These calculated values have been blurred a little, so none is exact.

As for the indium dopant replacing germanium at site 3 of atomic plane 2 (coordinated by 2 Ge and 2 Si) at the interface between Si₀.₅Ge₀.₅ and amorphous Ti₀.₅₀(Si,Ge)0.50, sample 9, the ΔΦ_Bn with approximate r2SCAN (Ansatz, unrelaxed, spin orbit: False) comes out at about 0.36 eV.
The approximate HSE06 + SOC value of the ΔΦ_Bn for sample 4 of Si₀.₅Ge₀.₅ contacted by amorphous Ti₀.₅₀(Si,Ge)0.50 with the Si atom at site 1 of plane 2 (adjacent to 3 Ge and 1 Si) replaced by B is about 0.25 eV.
The ΔΦ_Bn that approximate r2SCAN (VASP, relaxed) assigns to the gallium impurity occupying silicon site 1 in plane 2, surrounded by 4 Si, at an amorphous Ti₀.₅₀Si₀.₅₀ contact on silicon (sample 23) is 0.4 eV.
Note that the approximate r2SCAN (VASP, unrelaxed) ΔΦ_Bn for the phosphorus impurity occupying silicon site 1 in plane 4, surrounded by 4 Si, at an amorphous Ti₀.₃₃Si₀.₆₇ contact on silicon (sample 1) is about -0.8 eV.
The ΔΦ_Bn for Al-doped a-Co₀.₅₀Si₀.₅₀/Si contact sample 1 (dopant on Si site 4, layer 2, coordination: 2 Co + 3 Si), according to approximate HSE06 + SOC, is about -0.05 eV.
Entry for Sb for Si in plane 2 (site 4, with 1 Ti and 4 Si as neighbours) at a contact of amorphous Ti0.62Si0.38 on Si, sample 2: approximate HSE06 + SOC ΔΦ_Bn = about -0.32 eV.
For Sn for Si in plane 4 (site 1, with 4 Si as neighbours) at a contact of amorphous Hf0.50Si0.50 on Si, sample 4, the approximate r2SCAN (VASP, relaxed, force limit: 0.01) ΔΦ_Bn is -0.1 eV.
In this work, the ΔΦ_Bn for the B impurity occupying Si site 8 in the amorphous Ti₀.₅₀Si₀.₅₀ contact film on Si (sample 1, neighbouring atoms: 7 Ti and 1 Si) at the approximate r2SCAN (VASP, relaxed) level is about 0.1 eV.
The ΔΦ_Bn for the phosphorus dopant replacing germanium at site 3 of atomic plane 4 (coordinated by 1 Ge and 3 Si) at the interface between Si₀.₅Ge₀.₅ and amorphous Ti₀.₅₀(Si,Ge)0.50, sample 2, according to approximate HSE06 (Ansatz, unrelaxed), is about -0.57 eV.
In approximate r2SCAN (VASP, unrelaxed, k points: 4, spin orbit: False), the ΔΦ_Bn associated with the antimony impurity occupying silicon site 3 in plane 5, surrounded by 4 Si, at an amorphous Ni₀.₅₀Si₀.₅₀ contact on silicon (sample 4) is -1.67 eV.
Approximate r2SCAN (VASP, unrelaxed, k points: 4) | sample 1 of Si₀.₅Ge₀.₅ contacted by amorphous Ti₀.₆₂(Si,Ge)0.38 with the Si atom at site 2 of plane 3 (adjacent to 2 Ge and 2 Si) replaced by C | ΔΦ_Bn | about -0.08 eV
